ML-r²SCAN+U predicts that TiV3O8 (Cc) has a rigidity modulus of 63 GPa.